Task: estimate the ML-r2SCAN+rVV10 result for Mg2GeH2ICl6 (No. 160).
Answer: heat of formation -1.3 eV per atom

Task: estimate the ML-r2SCAN result for Mg12H5Ga2 (No. 12).
Answer: heat of formation -0.1 eV per atom